# A fitted model's guesses for real and hypothetical materials

Sr2YSbO6 (P21/m) was studied in ML-r2SCAN shifted to the HSE06 gap, where its estimated excess of the optical onset over the energy gap equals 0.448 eV. Cs2Li2TeS (P4mm) was studied in ML-r2SCAN+rVV10 shifted to the HSE06 gap, where its estimated excess of the optical onset over the energy gap equals 0.221 eV. ScBi₃O₄Cl₄ (Pmm2, orthorhombic) was studied in ML-r2SCAN+rVV10 shifted to the HSE06 gap, where its estimated excess of the optical onset over the energy gap equals 0.610 eV. CsPbInCl₆ (Cc, monoclinic) was studied in ML-r2SCAN+rVV10 shifted to the HSE06 gap, where its estimated excess of the optical onset over the energy gap equals 0.109 eV. Within ML-r2SCAN+rVV10 shifted to the HSE06 gap, KS₄O₆Bi (P6/mmm, hexagonal) is found to have an estimated excess of the optical onset over the energy gap of 0.208 eV. HfSnS₆ (Pm, monoclinic) was studied in ML-r2SCAN+rVV10 shifted to the HSE06 gap, where its estimated excess of the optical onset over the energy gap equals 0.372 eV. Within ML-r2SCAN shifted to the HSE06 gap, FrRb₂Na₂ScOsF₁₃ (P1, triclinic) is found to have an estimated excess of the optical onset over the energy gap of 1.681 eV. Within ML-r2SCAN+rVV10 shifted to the HSE06 gap, Ga₂AlAs₃ (I-4m2, tetragonal) is found to have an estimated excess of the optical onset over the energy gap of 0.064 eV. Within ML-r2SCAN+rVV10 shifted to the HSE06 gap, N₁₄H₁₄Br₂Sn (C2/c, monoclinic) is found to have an estimated excess of the optical onset over the energy gap of 0.161 eV. Within ML-r2SCAN shifted to the HSE06 gap, TlBa₂LaCu₂O₇ (Pmm2, orthorhombic) is found to have an estimated excess of the optical onset over the energy gap of 0.471 eV. BaFeMnO₆ (C2, monoclinic) was studied in ML-r2SCAN+U shifted to the HSE06 gap, where its estimated excess of the optical onset over the energy gap equals 0.068 eV. Cs2PtBr6 (Fm-3m) was studied in ML-r2SCAN+rVV10 shifted to the HSE06 gap, where its estimated excess of the optical onset over the energy gap equals 0.534 eV. Within ML-r2SCAN+rVV10 shifted to the HSE06 gap, C7H12Na3N3O6S (P-1) is found to have an estimated excess of the optical onset over the energy gap of 0.046 eV. Within ML-r2SCAN+rVV10 shifted to the HSE06 gap, C₁₀H₈I₂N₂OSeV (P-1, triclinic) is found to have an estimated excess of the optical onset over the energy gap of 0.143 eV. Within ML-r2SCAN+rVV10 shifted to the HSE06 gap, CsRbZn₂Sb₂ (P-3m1, trigonal) is found to have an estimated excess of the optical onset over the energy gap of 0.044 eV. Within ML-r2SCAN shifted to the HSE06 gap, Na₅TlSe₅ (C2/m, monoclinic) is found to have an estimated excess of the optical onset over the energy gap of 0.194 eV.